compound, functional, remark, Ec − EF at the interface [eV]
VTe₂/single-layer arsenene junction, ML-r²SCAN+rVV10 with HSE06 band edges, this method failed a lab check, 1.2